Calculated results with some random noise added

Calculations on the nearest-neighbour pair of substitutional Mg on the Hf site and Lu on the Hf sublattice in monoclinic HfO2 with approximate HSE06 (remark: the host may rearrange around Lu_Hf–Mg_Hf(0); the host may rearrange around Lu_Hf–Mg_Hf(-1)) yield a position of the 0/-1 level above the VBM of 1.1 eV.
With approximate HSE06, we obtain for a vacancy on the N sublattice as a nearest neighbour of the Ti-on-Si substitution in β-Si3N4 (P63/m) an energy of the +3/+1 transition above the valence band top of 0.46 eV.
With approximate HSE06, we obtain for Nb on Zr's site next to a vacancy of Zr in monoclinic ZrO2 (remark: the host may rearrange around Nb_Zr–v_Zr(0)) a transition level above valence band (0/-3) of 1.83 eV.
With approximate HSE06, we obtain for Ge at a site normally held by Si immediately neighbouring substitutional B on the Si site in α-quartz SiO2 a position of the +1/0 level above the VBM of 0.25 eV.
With approximate HSE06, we obtain for the nearest-neighbour configuration of the P_C substitutional defect and the S_C substitutional defect in 4H-SiC a +1/0 charge-state transition energy above the VBM of 3.1 eV.
Calculations on Ga substituting for Al paired with substitutional Mg on the Al sublattice in theta-Al2O3 with approximate HSE06 yield a transition level above valence band (+1/0) of -0.12 eV.
Calculations on N on the O site in HfZrO4 (Pc) (an ordered alloy) with approximate HSE06 (remark: the host may rearrange around N_O(+7); N_O(+7) may not be converged; the host may rearrange around N_O(+5); N_O(+5) may not be converged) yield a thermodynamic +7/+5 level above the valence band of 0.71 eV.
With approximate HSE06, we obtain for Cl on the O sublattice and a single Sn atom replacing Ga side by side in β-Ga2O3 (remark: at or just beyond a band edge in HSE06) a (+2/0) level measured from the valence band maximum of 4.44 eV.
Calculations on Ti on Al's site next to Zn on Al's site in wurtzite AlN (P63mc) with approximate HSE06 (remark: at or just beyond a band edge in HSE06) yield a -1/-2 thermodynamic level (from VBM) of 5.72 eV.